Machine-learning estimates, not calculations

| Formula | System | Functional | Binding energy in the neutral charge state [eV] |
|---|---|---|---|
| β-Si3N4 | In occupying one Si site in the first coordination shell of Mg at a site normally held by Si | ML-estimated HSE06 | 0.72 |